Machine-learning estimates, not calculations

{"compound": "polar orthorhombic HfO2", "system": "B_Hf substitution next to an oxygen interstitial", "method": "ML-HSE06", "binding energy (positive if they attract) (between neutral defects) [eV]": 1.36}